Learned estimates of DFT results (not simulated directly):

compound, method, remark, Schottky barrier height for electrons [eV]
monolayer ZrS3 on Ni(111), ML-r²SCAN+rVV10 with HSE06 band edges, this method failed a lab check, 0.25
1L-antimonene/NiSi2(111) interface, ML-r²SCAN+rVV10 with HSE06 band edges, this method failed a lab check, 0.89
monolayer Sb2Te3 on As(0001), ML-r²SCAN+rVV10 with HSE06 band edges, this method failed a lab check, -0.11
monolayer MoSSe (Se side down) on Tl(10-10), ML-r²SCAN+rVV10 with HSE06 band edges, this method failed a lab check, 0.49